Cs2LiPbBr5 (space group Cmc21)
functional: ML-r2SCAN+rVV10
mean electron mass: 0.88 electron masses

ZnBeSe$_2$ (space group #160)
functional: ML-r2SCAN meta-GGA
mean electron mass: 0.257 electron masses